MgCr2B6 [Immm] was studied in ML-r2SCAN, where its DOS at E<sub>F</sub> equals 0.308 per eV per atom.